# Output of a DFT surrogate (not calculations)

We ran ML-HSE on amorphous Si<sub>0.75</sub>Y<sub>0.16</sub>Al<sub>0.09</sub>O<sub>1.058</sub>N<sub>0.545</sub> (remark: a learned potential made the glass) and found that its estimated E<sub>g</sub> (with band tails) is 4.57 eV.

When amorphous Ge<sub>11</sub>Si<sub>4</sub>As<sub>12</sub>Te<sub>73</sub> is calculated with ML-r²SCAN+D3 (remark: a learned potential made the glass), the estimated band gap (tail states excluded) is 0.98 eV.